Surrogate-model predictions

Formula; Symmetry; Case; Theory; Result
β-Ga2O3; -; Mg on Ga's site next to Mo on Ga's site; surrogate HSE06; association energy for Mg_Ga(-1) + Mo_Ga(+1) → Mg_Ga–Mo_Ga(0) 0.48 eV
HfO2; Pca21; W_Hf substitution next to a V_Hf vacancy; ML-HSE06; binding energy (positive if they attract) (W_Hf(+2) + v_Hf(-2) → W_Hf–v_Hf(0)) 1.17 eV
cubic In2O3; -; Co atom at an interstitial site beside Te substituting for O; ML-HSE06; energy gain upon Te_O(0) + Co_i(+1) → Te_O–Co_i(+1) 0.19 eV